ScS(100) (Fm$\bar{3}$m)/InGaN$_2$(100) (Pmc2$_1$) [wurtzite (11-20)] by ML-r2SCAN+rVV10 with HSE06 band edges (remark: this method failed a lab check) → electron barrier -0.2 eV
NaNbO$_3$/PbTiO$_3$ heterojunction (substrate: SrTiO$_3$(001)) by an ML model of a dielectric-dependent hybrid with spin–orbit coupling (remark: this method failed a lab check) → electron barrier from the first layer into the second 0.2 eV
a-Al0.7Ca0.2Si0.1OxNy (N/(N+O) = 0.25) by ML-r²SCAN (remark: a learned potential made the glass) → static dielectric constant 10
AgInS2 [I-42d], interstitial Ag by ML-r2SCAN with HSE06 band edges (remark: further charges may be stable) → transition level above valence band (+1/0) 1.4 eV
orthorhombic Se$_4$Sn$_2$Zr [Pbam, No. 55] by ML-HSE06 → estimated band gap 1.0 eV
cubic Cl$_6$K$_2$Ni [Fm$\bar{3}$m, No. 225] by ML-r2SCAN+U (remark: without LO-TO splitting) → highest zone-center phonon frequency 352 cm⁻¹
orthorhombic Al$_4$MgRh [Pmma, No. 51] by ML-r²SCAN → plasma frequency 4.4 eV
66SiO$_2$–34TiO$_2$ glass (mol%) by ML-r2SCAN+rVV10 (remark: a learned potential made the glass) → density 2.6 g/cm³